# Neural-network predictions for materials that may not exist

ML-r2SCAN meta-GGA predicts that La3Ga4P4 (P2/m) has a shear modulus G of 45 GPa.
an ML model of a dielectric-dependent hybrid+SOC predicts that the interface of silver niobate with silver tantalate on a (001) Ba0.5Pb0.5Zr0.5Ge0.5O3 substrate (remark: this method failed a lab check) has a barrier height for electrons going from AgNbO3 to AgTaO3 of 0.8 eV.
ML-r²SCAN+rVV10 with HSE06 band edges gives the monoclinic Gd3BiO3(20-1)/tetragonal zinc germanium phosphide (100) heterojunction (remark: 4f levels left out) a barrier height for holes going from Gd3BiO3 to ZnGeP2 of 1.2 eV.
ML-HSE06 with spin-orbit coupling where it matters, averaged at 300 K, over all directions gives BaAc6HfAl2Cu2S16 (P-1) a HSE06 mean hole effective mass mh* of 2.0 m_0.
ML-r2SCAN meta-GGA gives Li4Sc3GaS8 (P21) a predicted band gap Eg of 2.1 eV.
ML-r²SCAN+D3 predicts that Sb39Te32Se17S12 glass (at.%) (remark: a learned potential made the glass) has a per-atom formation energy of -0.1 eV/atom.
ML-r2SCAN meta-GGA gives a palladium diarsenide contact on In2AsP(001) an interfacial energy of 0.8 J m⁻².
ML-r2SCAN meta-GGA predicts that a ZrMo2 contact on silicon(100) has an interfacial energy of -0.1 J m⁻².
ML-r2SCAN meta-GGA predicts that the (102) facet of Rh2Al (Pnma) has a *OH adsorption energy ΔE from r2SCAN of -0.7 eV.
ML-r²SCAN+rVV10 predicts that iron(110) on top of molybdenum disilicide (110) (remark: this method failed a lab check) has a work of separation W_sep of 4.5 J m⁻².
ML-r2SCAN meta-GGA gives Si34Te33Se33 glass (at.%) (remark: a learned potential made the glass) a static k value of 8.
ML-r²SCAN+rVV10 with HSE06 band edges predicts that trigonal titanium ditelluride (0001) on tetragonal rubidium tetrafluoroaluminate (001) (remark: this method failed a lab check) has an n-type Schottky barrier of 5.6 eV.
ML-r2SCAN meta-GGA predicts that ordered ZnS0.2Se0.8 (R3m) has a predicted band gap Eg of 1.9 eV.
ML-r²SCAN+U predicts that AcCrO4 (I41/amd) (remark: without LO-TO splitting) has a highest Γ-point phonon frequency of 857 cm^-1.
ML-r2SCAN meta-GGA predicts that a dilute Mn dopant in fcc Pd has a solution enthalpy referenced to the pure solute element of -1.6 eV.
ML-r2SCAN meta-GGA predicts that ScCu3Ga2 (P63/mmc) has an enthalpy of formation of -0.3 eV/atom.
ML-HSE06 hybrid DFT predicts that La2Zr2S7 (Imm2) has a predicted band gap Eg of 1.2 eV.
ML-r2SCAN meta-GGA gives CaCd3Sb2N6 (P-1) an ε_elec from r2SCAN of 7.1.
ML-r²SCAN+D4 gives VSe(PSe4) (P4/n) an enthalpy of formation of -0.4 eV/atom.
ML-r²SCAN+U and HSE06 predicts that MgCuSiO4 (Pnma) has an ε∞ of 3.1.
ML-r²SCAN+rVV10 predicts that 2L-Zn(OH)2 (remark: this method failed a lab check) has an ideal work of separation of 0.53 J m⁻².
ML-HSE06+SOC predicts that the interface of Hg0.3125Mg0.6875S0.5625Te0.4375 with gallium antimonide on a (001) GaSb substrate (remark: this method failed a lab check) has a barrier height for electrons going from Hg0.3125Mg0.6875S0.5625Te0.4375 to GaSb of 0.2 eV.
ML-r2SCAN meta-GGA gives V2W2O11 (Pbcn) a predicted band gap Eg of 1.8 eV.
ML-r²SCAN+rVV10 on a learned potential's paths predicts that S vacancy diffusion in ZnS (P63/mmc) (ion charge: -2, path: the easiest) has a migration energy of 1.2 eV.